formula, symmetry, system, functional, remark, result
"junction between GaAs and ZnSTe (Te fraction 0.4375), strained to InP (110)", -, -, ML-HSE06 + spin-orbit coupling, this method failed a lab check, hole barrier from the first layer into the second 0.57 eV
In0.25Ga0.75Sb0.3125P0.6875/AlAs on GaP0.75Sb0.25(110), -, -, ML-HSE06 + spin-orbit coupling, this method failed a lab check, hole barrier from the first layer into the second 0.80 eV
rhombohedral Ca6SrZrB6O18, "R-3, rhombohedral", -, ML-HSE06 hybrid DFT, -, electronic permittivity 2.93
monoclinic Po2O5(1 1 -2) surface, "P21/c, monoclinic", from the bulk band edges, ML-HSE06 hybrid DFT, -, ionization potential 7.97 eV
"non-crystalline Hf-Al-O-N (cation ratio Hf:Al = 85:15, N/(N+O) = 0.41)", -, -, ML-r2SCAN+rVV10, a learned potential made the glass, formation energy -2.81 eV/atom
rhombohedral NiTiO3(0001)/cubic InAs(111)A, -, -, ML-r2SCAN+rVV10, this method failed a lab check, work of separation 1.13 J/m²
hexagonal NbN(10-10)/rhombohedral MoS2(0001), -, -, ML-r2SCAN+rVV10 with HSE06 band edges, this method failed a lab check, electron barrier 1.17 eV
antiperovskite Sr3BiN(110)/rhombohedral TlErS2(0001) heterojunction, -, -, ML-r2SCAN+rVV10 with HSE06 band edges, 4f levels left out, valence offset (film less substrate) 1.36 eV
monoclinic CrScBi2O6, "P21/c, monoclinic", -, ML-r2SCAN meta-GGA, without LO-TO splitting, highest zone-center phonon 645 cm-1
trigonal Cd5Mg3Te7Se, "P3m1, trigonal", -, ML-r2SCAN and r2SCAN+rVV10, -, static dielectric constant 9.0
"junction between PbZrO3 and KTa0.5Nb0.5O3, strained to BiGa0.75In0.25O3 (001)", -, -, an ML model of a dielectric-dependent hybrid + spin-orbit coupling, this method failed a lab check, hole barrier from the first layer into the second 1.07 eV
non-crystalline silicon yttrium oxide (Y/(Si+Y) = 0.05), -, -, ML-r2SCAN meta-GGA, a learned potential made the glass, predicted gap with tail states 5.18 eV
amorphous SiO2/HfO2 with an oxide layer of 50% Ta and 50% Pb, -, -, ML-r2SCAN meta-GGA, a learned potential made the glass; this method failed a lab check; the HfO2 is largely crystalline, threshold shift -0.528 V
monoclinic AuSb2O6As(0 1 0) surface, "C2/c, monoclinic", -, ML-r2SCAN meta-GGA, -, ionization potential 5.73 eV
cubic V2Be3O8, "P4332, cubic", -, ML-r2SCAN meta-GGA, -, formation energy -2.67 eV/atom
Mg3Ga2P4, Pbam, (101) surface, ML-RPBE, -, adsorption energy of H by RPBE 0.20 eV
orthorhombic HfCs4O4(0 1 0) surface, "Ibam, orthorhombic", from the bulk band edges, ML-HSE06 hybrid DFT, -, ionization potential 3.27 eV
orthorhombic TiPb3S8, "Cmce, orthorhombic", at T = 300 K, ML-r2SCAN meta-GGA, -, isotopically pure lattice thermal conductivity 1.31 W/(m K)
monoclinic Tl2LiRbF4, "P2/m, monoclinic", -, ML-r2SCAN+rVV10, -, formation energy -2.40 eV/atom
tetragonal ZnCaGeO4, "P4122, tetragonal", -, ML-r2SCAN meta-GGA, without LO-TO splitting, highest zone-center phonon 725 cm-1
"junction between BiSc0.5Lu0.5O3 and Ba0.5Pb0.5SnO3, strained to PrScO3 (001)", -, -, an ML model of a dielectric-dependent hybrid + spin-orbit coupling, this method failed a lab check, electron barrier from the first layer into the second -1.31 eV
YAl7N8, Cm, C on N's site, ML-HSE06 hybrid DFT, further charges may be stable, transition level above valence band (0/-1) 1.61 eV
1L-MoSe2/ZrSiS interface, -, -, ML-r2SCAN+rVV10 with HSE06 band edges, this method failed a lab check, electron barrier 1.06 eV
"junction between NaNbO3 and Sr0.5Pb0.5HfO3, strained to BaZrO3 (001)", -, -, an ML model of a dielectric-dependent hybrid + spin-orbit coupling, this method failed a lab check, electron barrier from the first layer into the second 1.89 eV